Estimates, from a fitted model

# ML-estimated band gap [eV]; ML-estimated enthalpy of formation [eV/atom]; ML-estimated shear modulus [GPa]; ML-estimated atomic volume [Å³ per atom]; ML-estimated α_L [10⁻⁶/K]
magnesium vanadium arsenide Mg2VAs3 (P63mc, No. 186) = 0.76 -0.53 26.8 21.0 9.2
Rb2SnI5Br = 1.41 -1.1 5.2 41.5 40.2
K3Zr3Cu3As4S12 = 1.57 -1.0 18.2 22.8 19.0
lanthanum yttrium hydride La0.8Y0.2H3 = 2.08 -0.61 43.1 11.00 14.4
strontium magnesium vanadium oxide Sr3.4Mg0.6V3O10 = 0.98 -3.0 75 11.86 11.6
sodium bismuth indium selenide NaBiIn4Se8 = 1.43 -0.64 15.7 26.8 15.8
LiBi3(ClSe2)2 = 0.93 -0.71 16.0 26.2 20.1
Y3Si2I5O6 = 4.32 -2.7 19.9 23.8 16.2